Estimates, from a fitted model

Columns: ML-estimated heat of formation [eV/atom]; ML-estimated Debye characteristic temperature [kelvin]; ML-estimated bulk modulus [GPa]; ML-estimated Young modulus [GPa]
Ca(LaO2)2: -3.57, 393, 100, 140
Rh16S7: -0.29, 345, 189, 180
Sc3Mo (space group Pnma): -0.09, 325, 77, 90
RbSe2: -0.74, 144, 13.8, 19
ZnTeO4: -1.38, 474, 162, 190
Cu3MoO6: -1.27, 363, 86, 100
LiPrF4 (space group P-6): -4.04, 378, 80, 90
Na3Al2F9: -3.60, 471, 57, 76
In22Ni (space group Fd-3m): -0.05, 152, 45.3, 37
Sc5As3: -1.27, 380, 92, 140
Eu2BeF6: -3.98, 324, 63, 76
SiZn2: -0.06, 413, 77, 130
HfCu: -0.19, 253, 123, 130
Tb2Tm3Al3O12: -3.77, 492, 167, 220
Gd0.5Ce0.5In2: -0.57, 193, 63, 78
Ho31Pt20: -1.08, 173, 95, 74
Sn3Co2: -0.10, 307, 114, 150
SnAs2Se4: -0.26, 211, 37.4, 53
Rb2SCl6: -1.18, 177, 16.0, 21
SeP4: -0.10, 240, 19.8, 36
Y4GeSe3: -1.85, 305, 75, 110
Ru2O: -0.31, 360, 243, 200
Eu2AsI: -1.69, 181, 31.5, 50
Cs6Si5F26: -3.42, 201, 15.9, 22
FeSc2O4: -3.19, 555, 167, 170
AlSiMo: -0.44, 591, 175, 300
La2Mn2O5: -3.00, 380, 120, 140
LiSe3: -0.49, 198, 21.1, 31
In4SiS4 (space group Cmc21): -0.57, 194, 24.7, 32
Ce5Sb4: -1.21, 201, 65, 78
EuBr3: -2.03, 149, 23.8, 29
CrCl5: -0.78, 162, 9.8, 13